Estimates, from a fitted model

The accepted ML-estimated formation energy of Hg2Si6 is 0.07 eV/atom.